Predictions of a model fitted to DFT for known or invented materials (not first-principles results):

Task: estimate the ML-r²SCAN+rVV10 result for I4/mcm CuAl2(101) on P63/mmc AuSn(10-11) (remark: this method failed a lab check).
Answer: work of separation per unit area 2.08 J m-2